Calculated results with some random noise added

| compound | space group | case | functional | remark | result |
|---|---|---|---|---|---|
| α-quartz SiO2 | - | As_Si-N_O complex | approximate HSE06 | - | binding energy associated with As_Si(+1) + N_O(0) → As_Si–N_O(+1) 0.63 eV |
| 4H-SiC | - | As-on-Si substitution immediately neighbouring B occupying one Si site | approximate HSE06 | - | Fermi-level-dependent binding energy at the conduction band's bottom 0.81 eV |
| α-Al2O3 | - | Ga on Al's site next to Zn on Al's site | approximate HSE06 | - | stabilization energy of the pair in Ga_Al(0) + Zn_Al(0) → Ga_Al–Zn_Al(0) -0.14 eV |
| cubic Y2O3 | Ia-3 | Ge on Y's site next to Ge on Y's site | approximate HSE06 | - | neutral binding energy 2.06 eV |
| C | Fd-3m | migration of interstitial La, diamond-cubic, charge +3 | approximate r2SCAN | In r2SCAN, with 2 unpaired electrons, a form that isn't compact lies up to 1.6 eV below the one that the barrier counts from | energy barrier for diffusion (excluding formation) (in all three dimensions) 2.74 eV |
| wurtzite AlN | - | single H interstitial paired with an empty Al lattice site at nearest-neighbour distance | approximate HSE06 | v_Al can rearrange into a lower defect | pair binding energy (v_Al(0) + H_i(+1) → v_Al–H_i(+1)) 2.35 eV |
| In2O3 | - | Be on the In site paired with a In vacancy in charge state -4, bixbyite | approximate r2SCAN | The guest and the vacancy have formal charges of one sign, so they may repel, and be kept together only by the definition | diffusion barrier (in all three dimensions) 1.66 eV |
| zinc-blende ZnS | - | diffusing Si interstitials with charge +4 | approximate r2SCAN | In r2SCAN a form with the displaced host atom further from the guest, or the host further rearranged, lies up to 0.5 eV below the lowest compact form | long-range migration barrier (in all three dimensions) 1.95 eV |
| hexagonal La2O3 | - | one O atom in an interstitial position immediately neighbouring O at an interstitial site | approximate HSE06 | - | charge-conserving binding energy for O_i(-2) + O_i(0) → O_i–O_i(-2) 0.23 eV |
| 2H-WSe2 | - | nearest-neighbour pair of substitutional Cl on the Se site and the O-on-Se substitution | approximate HSE06 | - | binding energy of the complex formed via Cl_Se(0) + O_Se(0) → Cl_Se–O_Se(0) 0.33 eV |
| monoclinic ZrO2 | - | Ge at a Zr site next to a Sc atom occupying a Zr site | approximate HSE06 | - | binding energy (positive if they attract) (Ge_Zr(0) + Sc_Zr(0) → Ge_Zr–Sc_Zr(0)) 0.55 eV |
| crystalline InGaZnO4, with Ga and Zn ordered in rows | - | tin substituting for gallium next to a missing gallium atom | approximate HSE06 | the host may rearrange around Sn_Ga–v_Ga(+1) | thermodynamic charge transition level (+1/-2) from the valence band 1.46 eV |
| GaN | P63mc | interstitial Li diffusion, wurtzite, charge +1 | approximate HSE06 | - | migration energy (along [0 0 1]) 0.91 eV |
| periclase (MgO) | - | Al on Mg's site next to Ti on Mg's site | approximate HSE06 | - | stabilization energy of the pair in Al_Mg(+1) + Ti_Mg(+2) → Al_Mg–Ti_Mg(+3) -0.54 eV |
| m-HfO2 | - | Sr_Hf-V_O pair | approximate HSE06 | - | complex binding energy, Sr_Hf(-2) + v_O(+1) → Sr_Hf–v_O(-1) 1.45 eV |
| β-Si3N4 | - | complex of magnesium at a silicon site and phosphorus in place of one silicon atom | approximate HSE06 | - | CBM-referenced depth of ε(+1/0) 5.22 eV |
| hafnon, HfSiO4 | - | Al_Si-Si_Hf pair | approximate HSE06 | Al_Si–Si_Hf can rearrange into a lower defect; the host may rearrange around Al_Si–Si_Hf(+2); the host may rearrange around Si_Hf(+2) | defect-pair binding energy for Al_Si(0) + Si_Hf(+2) → Al_Si–Si_Hf(+2) 0.47 eV |
| LiTaO3 | R3c | Si_i in charge state +4, rhombohedral | approximate r2SCAN | - | diffusion barrier (in all three dimensions) 2.01 eV |
| ZrSiO4 | I41/amd | migration of interstitial Cr, zircon-type, charge +3, unpaired electrons: 3 | approximate r2SCAN | - | hopping barrier for long-range diffusion (along [0 0 1]) 1.4 eV |
| zinc-blende InP | - | hydrogen interstitial next to an extra, interstitial hydrogen atom | approximate HSE06 | - | transition level above valence band (+2/0) 0.15 eV |
| β-Ga2O3 | - | N_O substitutional defect paired with the S-on-O substitution at nearest-neighbour distance | approximate HSE06 | - | binding energy at E_F = mid-gap 1.77 eV |
| zinc-blende AlAs | - | hydrogen interstitial beside a Te_As substitution | approximate HSE06 | - | binding energy (positive if they attract) (between neutral defects) 2.99 eV |
| Nb | Im-3m | Re_Nb with a neighbouring V_Nb, bcc | approximate r2SCAN | - | hopping barrier for long-range diffusion (in all three dimensions) 1.33 eV |
| α-quartz GeO2 | - | vacancy left by a missing O atom as a nearest neighbour of the V_Ge defect | approximate HSE06 | the host may rearrange around v_Ge–v_O(0); v_Ge–v_O(0) may not be converged; v_Ge–v_O can rearrange into a lower defect; v_Ge can rearrange into a lower defect | equilibrium binding energy at mid-gap 3.78 eV |